Estimates, from a fitted model

Table. ML-estimated E_g [eV].
YCdTeO (P4/nmm), 1.96
Cs1.98Na0.02SnAs2S6, 2.05
Ba0.25Sr0.75Sc2Te4, 0.94
NaSc(ClO3)4, 6.53
LiBiSe2, 0.21
Bi0.8In0.2BrO, 2.63
sodium holmium tin arsenide (Na6HoSn3As7), 0.88
Rb2VTe4Cu, 0.86